Surrogate-model predictions

a film of orthorhombic tetraindium triselenide (010) on orthorhombic Ag2GeS3 (010) was studied in ML-estimated r2SCAN+rVV10, where its work of separation equals 0.3 J/m². I-42d CaGeN2(100) on Pnma K2SO4(001) was studied in ML-estimated r2SCAN+rVV10, where its work of separation equals 0.75 J/m². a film of cubic thorium mononitride (100) on cubic cadmium telluride (110) was studied in ML-estimated r2SCAN+rVV10 (remark: this method failed a lab check: work of separation), where its work of separation equals 1.07 J/m². Within ML-estimated r2SCAN+rVV10, a film of fcc lead (110) on hexagonal Ti2InN (10-10) is found to have a work of separation of 1.24 J/m².